Surrogate-model predictions

Task: estimate the estimated r²SCAN+rVV10 result for P-3m1 CaI2(0001) on P-3m1 CaMg2Sb2(0001).
Answer: ideal work of separation (W_sep) 0.2 J/m²

Q: What does estimated r²SCAN+rVV10 give for a cubic HfRu(111)/monoclinic Ga₂Se₃(010) stack (remark: this method failed a lab check: work of separation)?
A: The ideal work of separation (W_sep) is 2.6 J/m².

Task: estimate the estimated r²SCAN+rVV10 result for a monoclinic Ga₂O₃(100)/tetragonal PbClF(001) stack.
Answer: ideal work of separation (W_sep) 0.4 J/m²

Q: What does estimated r²SCAN+rVV10 give for P63/mmc Nb2GaC(0001) on Pm-3m TiRu(111)?
A: The ideal work of separation (W_sep) is 4.6 J/m².

Task: estimate the estimated r²SCAN+rVV10 result for a cubic NbC(100)/tetragonal CoPt(101) stack.
Answer: ideal work of separation (W_sep) 2.7 J/m²

Q: What does estimated r²SCAN+rVV10 give for a rhombohedral Sr₂NI(112̄0)/orthorhombic Ca₂Si(001) stack?
A: The ideal work of separation (W_sep) is 0.8 J/m².

Task: estimate the estimated r²SCAN+rVV10 result for a cubic YIr₂(110)/orthorhombic LaGaO₃(100) stack (remark: this method failed a lab check: work of separation).
Answer: ideal work of separation (W_sep) 2.7 J/m²

Q: What does estimated r²SCAN+rVV10 give for a cubic YAg(110)/cubic PrMg₂(110) stack?
A: The ideal work of separation (W_sep) is 2 J/m².